## Pt4CAs2 (Pbam)
ML-r2SCAN results
single-crystal elastic constant C33: 254 GPa

## Sn4AtI3Cl4 (P-1)
ML-r²SCAN+rVV10 results
phonon free energy at 600 K: -260 meV atom⁻¹

## Co3Tl3GeO8 (R-3m)
ML-r²SCAN+U results
energy offset ΔE to the next same-spin valence band: 0.14 eV

## Li7RaSbSO9 (C2/c)
ML-r2SCAN results
crystal binding energy relative to isolated atoms: 4.4 eV/atom